# ML estimates for possibly hypothetical materials (not simulated directly)

ML-r²SCAN+rVV10 with HSE06 band edges run on Sn2S3 (Pnma), H on S's site, in the growth that favours it most (remark: further charges may be stable) finished: formation energy with the Fermi level at midgap = 1.2 eV
ML-r²SCAN+rVV10 with HSE06 band edges run on Mg2ZnTe3 (Cc), substitutional In on the Zn site, at the chemical potential limit most favorable to the defect (remark: further charges may be stable) finished: formation energy with the Fermi level at midgap = 0.3 eV
ML-r²SCAN+rVV10 with HSE06 band edges run on HgCdSeS (R3m), substitutional Mg on the Cd site, at the chemical potential limit most favorable to the defect (remark: further charges may be stable) finished: formation energy with the Fermi level at midgap = 0.2 eV
an ML model of the study of a defect (r²SCAN+rVV10, against HSE06's band edges) run on HgSe (P3221), substitutional La on the Hg site (remark: further charges may be stable) finished: ΔH_f of the defect at E_F = E_VBM + E_g/2 in its most favorable growth limit = 0.9 eV
ML-r²SCAN with HSE06 band edges run on Zn2SnSiAs4 (I-4), Li on Zn's site, in the growth that favours it most (remark: further charges may be stable) finished: formation energy with the Fermi level at midgap = 0.1 eV
ML-r²SCAN+rVV10 with HSE06 band edges run on Ag2HgSnTe3S (Cm), F on Te's site, in the growth that favours it most (remark: further charges may be stable) finished: formation energy with the Fermi level at midgap = 1.2 eV
an ML model of the study of a defect (r²SCAN, against HSE06's band edges) run on Ag2S (Cmcm), interstitial H atom (remark: further charges may be stable) finished: ΔH_f of the defect at E_F = E_VBM + E_g/2 in its most favorable growth limit = 1.4 eV
ML-r²SCAN with HSE06 band edges run on Y2Te3 (P-1), interstitial Y, in the growth that favours it most (remark: further charges may be stable) finished: formation energy with the Fermi level at midgap = -0.8 eV
ML-r²SCAN with HSE06 band edges run on GaN (F-43m), Be on Ga's site, in the growth that favours it most (remark: further charges may be stable) finished: formation energy with the Fermi level at midgap = 1.5 eV
ML-r²SCAN+rVV10 with HSE06 band edges run on RbHoCdTe3 (Cmcm), substitutional Zr on the Ho site, at the chemical potential limit most favorable to the defect (remark: further charges may be stable) finished: formation energy with the Fermi level at midgap = 0.5 eV
ML-r²SCAN with HSE06 band edges run on Tm6TeO12 (R-3), O interstitial, at the chemical potential limit most favorable to the defect (remark: further charges may be stable) finished: formation energy with the Fermi level at midgap = 2.0 eV
ML-r²SCAN+rVV10 with HSE06 band edges run on SrZn2S2 (I41/amd), Sr antisite on the Zn site, at the chemical potential limit most favorable to the defect (remark: further charges may be stable) finished: formation energy with the Fermi level at midgap = 1.4 eV